Sb(0001)/B-terminated NbB2(0001) by ML-r2SCAN+rVV10 (remark: this method failed a lab check) => interfacial work of separation 0.93 J m-2
TlCuZn10S12(11-20) surface in P3, from the bulk band edges by ML-HSE06 => VBM depth below vacuum 6.00 eV
Pt3Ag3Sn4Ge6P12 in R3m by ML-HSE06 => estimated Eg 0.04 eV
BaCuNb2O8 in P-1 by ML-r2SCAN+U => effective hole mass 4.3 mₑ
ML arsenene/Au(111) by ML-r2SCAN+rVV10 => unrelaxed work of separation W_sep 0.85 J m-2
AlZrN2 in I422 by ML-r2SCAN+rVV10 => bulk elastic modulus 223 GPa
InZr2SiN5 in P6_3/mmc by ML-r²SCAN => shear modulus 84 GPa
Ia-3 Lu2O3(100)/F-43m GaAs(100) interface by ML-r2SCAN+rVV10 (remark: this method failed a lab check) => interfacial work of separation 1.52 J m-2
AlN in F-43m, substitutional carbon on the nitrogen site by ML-r2SCAN with HSE06 band edges (remark: further charges may be stable) => E(+/0) - E_VBM 1.03 eV
I41/amd TiO2(112) on Imm2 SrSi6N8(100) by ML-r2SCAN+rVV10 with HSE06 band edges => band offset VBM(film) − VBM(substrate) -1.46 eV
HfLa/a-Al2O3, interfacial oxygen 7 nm⁻² by ML-r²SCAN (remark: a learned potential made the glass; this method failed a lab check) => WF_eff 3.12 eV
Ga(010)/La2SiO5(−101) by ML-r2SCAN+rVV10 with HSE06 band edges => Schottky barrier to the conduction band 2.64 eV
Rb3BiB(011) surface in P1 by ML-r²SCAN => surface energy 0.13 J m-2
Cd2NbSbO7 in P4122 by ML-r²SCAN => average LTC at 300 K excluding isotope scattering, from r2SCAN Boltzmann transport calculations 2.36 W/(m·K)
a-Bi44Te37Se19 (at.%) by ML-r²SCAN (remark: a learned potential made the glass) => low-frequency dielectric constant 35.5
LiAmSe2 in R-3m, Se and Am on each other's sites, charge: 0 by ML-r²SCAN => total energy change on exchanging the positions of two nearby atoms 4.80 eV